Surrogate-model predictions

## Fm-3m Al(100) on P63/mmc Ho(10-10)
ML-estimated r2SCAN+rVV10 results
ideal work of separation (W_sep): 2.7 J m-2

## tetragonal NbP(001) deposited on cubic K2PtCl6(100)
ML-estimated r2SCAN+rVV10 results
remark: this method failed a lab check: work of separation
ideal work of separation (W_sep): 1.91 J m-2

## orthorhombic OsP2(010) deposited on rhombohedral MgTiO3(0001)
ML-estimated r2SCAN+rVV10 results
ideal work of separation (W_sep): 0.46 J m-2

## hexagonal NbAu2(10-10) deposited on tetragonal BaSrTi2O6(100) [perovskite (110)]
ML-estimated r2SCAN+rVV10 results
remark: this method failed a lab check: work of separation
ideal work of separation (W_sep): 2.21 J m-2

## Os(0001)/Mo-terminated Mo3Si(001) (A15 structure) interface
ML-estimated r2SCAN+rVV10 results
remark: this method has passed no lab check, and failed one on pairs that react
separation work: 4.39 J m-2

## trigonal SrMg2Bi2(10-11) deposited on orthorhombic LaGaO3(100)
ML-estimated r2SCAN+rVV10 results
ideal work of separation (W_sep): 1.27 J m-2

## tetragonal Nb5Ge3(211) deposited on α-MoGe2(101)
ML-estimated r2SCAN+rVV10 results
ideal work of separation (W_sep): 3.12 J m-2

## Sn(100)/In2O3(01−12) (corundum structure) interface
ML-estimated r2SCAN+rVV10 results
remark: this method failed a lab check: a work of adhesion's change between two substrates
separation work: 1.16 J m-2

## hexagonal ScB2(11-20) deposited on tetragonal SrGa4(103)
ML-estimated r2SCAN+rVV10 results
ideal work of separation (W_sep): 2.31 J m-2

## Pm-3m ZrRu(111) on Pm-3m NdHg(110)
ML-estimated r2SCAN+rVV10 results
ideal work of separation (W_sep): 3.11 J m-2

## Al3Sc(111) on Al2O3(100) (β-gallia structure)
ML-estimated r2SCAN+rVV10 results
remark: this method failed a lab check: a work of adhesion's change between two substrates
separation work: 0.45 J m-2

## β′-NbRu(101) deposited on tetragonal MoO2(100)
ML-estimated r2SCAN+rVV10 results
ideal work of separation (W_sep): 2.61 J m-2